Surrogate-model predictions

crystal; theory; remark; result
cubic SrTiO3(100)/cubic InSb(110); estimated r²SCAN+rVV10; -; ideal work of separation (W_sep) 0.46 J/m2
cubic ScPt(110)/fcc Rh(111); estimated r²SCAN+rVV10; -; ideal work of separation (W_sep) 4.27 J/m2
cubic TiC(100)/cubic KZnF3(100); estimated r²SCAN+rVV10; this method failed a lab check: work of separation; ideal work of separation (W_sep) 1.21 J/m2
cubic RuAl(110)/marcasite-type CuSe2(101); estimated r²SCAN+rVV10; -; ideal work of separation (W_sep) 2.48 J/m2
Pm-3m NdZn(100) on Pnma Sn2S3(001); estimated r²SCAN+rVV10; this method failed a lab check: work of separation; ideal work of separation (W_sep) 3.32 J/m2
cubic SiGe(110)/tetragonal Dy2O2Te(103); estimated r²SCAN+rVV10; -; ideal work of separation (W_sep) 1.23 J/m2
orthorhombic VB(001)/tetragonal Sr3Ti2O7(001); estimated r²SCAN+rVV10; this method failed a lab check: work of separation; ideal work of separation (W_sep) 1.85 J/m2
orthorhombic Pt3Ge2(100)/tetragonal TeO2(100); estimated r²SCAN+rVV10; this method failed a lab check: work of separation; ideal work of separation (W_sep) 0.7 J/m2
tetragonal Zr5Te4(110)/cubic Co2MnSi(110); estimated r²SCAN+rVV10; -; ideal work of separation (W_sep) 1.86 J/m2
TiN(001)/YAlO3(010); estimated r²SCAN+rVV10; this method failed a lab check: a work of adhesion's change between two substrates; separation work 2.02 J/m2
Fm-3m Ag(110) on Fd-3m LaNi2(110); estimated r²SCAN+rVV10; -; ideal work of separation (W_sep) 2.3 J/m2
orthorhombic Cu3Sn(100)/tetragonal CuInSe2(101); estimated r²SCAN+rVV10; this method failed a lab check: work of separation; ideal work of separation (W_sep) 0.95 J/m2
bcc W(110)/orthorhombic RuP2(001); estimated r²SCAN+rVV10; this method failed a lab check: work of separation; ideal work of separation (W_sep) 4.02 J/m2
hexagonal C(0001)/cubic ScNiSb(110); estimated r²SCAN+rVV10; this method failed a lab check: work of separation; ideal work of separation (W_sep) 0.39 J/m2
hexagonal Hf5Ge3(0001)/orthorhombic HfTe5(010); estimated r²SCAN+rVV10; -; ideal work of separation (W_sep) 1.74 J/m2
cubic ZnSe(111)B/cubic PbTe(111); estimated r²SCAN+rVV10; -; ideal work of separation (W_sep) 0.66 J/m2
tetragonal FePt(001)/rhombohedral Ni3C(10-14); estimated r²SCAN+rVV10; -; ideal work of separation (W_sep) 4.39 J/m2
hexagonal MgB2(10-11)/hexagonal SrCuAs(10-12); estimated r²SCAN+rVV10; this method failed a lab check: work of separation; ideal work of separation (W_sep) 1.47 J/m2
NaTl-type LiGa(110)/monoclinic Cu2SiSe3(010); estimated r²SCAN+rVV10; this method failed a lab check: work of separation; ideal work of separation (W_sep) 1.22 J/m2
monoclinic TiO(001)/trigonal CaZn2P2(10-11); estimated r²SCAN+rVV10; this method failed a lab check: work of separation; ideal work of separation (W_sep) 1.43 J/m2
Al(001)/CaZrO3(001); estimated r²SCAN+rVV10; this method failed a lab check: a work of adhesion's change between two substrates; separation work 1.37 J/m2
Fd-3m ZrMo2(100) on C2/m Ni3Sn4(001); estimated r²SCAN+rVV10; -; ideal work of separation (W_sep) 3.27 J/m2
cubic BaMoO3(100)/rhombohedral PdCoO2(01-15); estimated r²SCAN+rVV10; -; ideal work of separation (W_sep) 1.95 J/m2
cubic V3Si(100)/cubic K2Se(111); estimated r²SCAN+rVV10; this method failed a lab check: work of separation; ideal work of separation (W_sep) 0.94 J/m2